A fitted model's guesses for real and hypothetical materials (not calculations).

## Co₂SrGe₂ (P4/nmm, tetragonal)
ML-r²SCAN results
formation energy from the elements: -0.2 eV per atom

## CeCs₂Se₂Cl₂ (I4/mmm, tetragonal)
ML-r2SCAN+rVV10 results
formation energy from the elements: -2.0 eV per atom

## LaGaO₃/LaAl₀.₅Sc₀.₅O₃ heterostructure, strained to La₀.₅Y₀.₅Ga₀.₂₅Sc₀.₇₅O₃ (001)
an ML model of a dielectric-dependent hybrid + SOC results
remark: this method failed a lab check
conduction band offset Ec(LaAl₀.₅Sc₀.₅O₃) − Ec(LaGaO₃): 0.7 eV

## LaSbS (P4mm, tetragonal)
ML-r2SCAN+rVV10 results
estimated Eg: 0.0 eV